Surrogate-model predictions

crystal & method & remark & result \\
\hline
Im-3m V(110) on R-3c NaNO3(10-11) & ML-estimated r²SCAN+rVV10 & this method failed a lab check: work of separation & work of separation per unit area 0.8 J/m2 \\
Cr(110)/LiGa(110) interface & ML-estimated r²SCAN+rVV10 & - & work of separation per unit area 3 J/m2 \\
Hf$_{2}$S(10$\bar{1}$2)/CaF$_{2}$(111) interface & ML-estimated r²SCAN+rVV10 & this method failed a lab check: work of separation & work of separation per unit area 0.9 J/m2 \\
HfTe$_{5}$(010)/Y$_{3}$Ge$_{4}$(001) interface & ML-estimated r²SCAN+rVV10 & - & work of separation per unit area 0.94 J/m2 \\
Fm-3m BaO(100) on C2/m Sc2Si2O7(110) & ML-estimated r²SCAN+rVV10 & - & work of separation per unit area 0.98 J/m2 \\
TmAu(110)/ScNi$_{2}$(100) interface & ML-estimated r²SCAN+rVV10 & - & work of separation per unit area 2.94 J/m2 \\
YCu$_{5}$(10$\bar{1}$0)/ScSe(100) interface & ML-estimated r²SCAN+rVV10 & - & work of separation per unit area 1.42 J/m2 \\
P-62m Pd2Si(10-10) on Fm-3m YH2(110) & ML-estimated r²SCAN+rVV10 & - & work of separation per unit area 2.09 J/m2 \\
Fm-3m Cs2SnCl6(111) on Cmc21 Ag2GeS3(100) & ML-estimated r²SCAN+rVV10 & - & work of separation per unit area 0.24 J/m2 \\
Fm-3m LaSe(100) on Cmcm ZrGe2(010) & ML-estimated r²SCAN+rVV10 & - & work of separation per unit area 2.15 J/m2 \\
CuCrO$_{2}$(11$\bar{2}$0)/BaTe$_{2}$(112) interface & ML-estimated r²SCAN+rVV10 & - & work of separation per unit area 0.86 J/m2 \\
FeNi(101)/SrAg$_{5}$(0001) interface & ML-estimated r²SCAN+rVV10 & - & work of separation per unit area 2.55 J/m2 \\
HgPo(100)/ThSe(100) interface & ML-estimated r²SCAN+rVV10 & - & work of separation per unit area 1.74 J/m2 \\
Al(001) on InTaO4(−111) (wolframite structure) & ML-estimated r²SCAN+rVV10 & this method failed a lab check: a work of adhesion's change between two substrates & interface separation energy 1.53 J/m2 \\
MgSb$_{2}$O$_{6}$(100)/cubic GaN(110) interface & ML-estimated r²SCAN+rVV10 & - & work of separation per unit area 3.59 J/m2 \\
Hf(0001)/TiGa$_{3}$(112) interface & ML-estimated r²SCAN+rVV10 & - & work of separation per unit area 3.55 J/m2 \\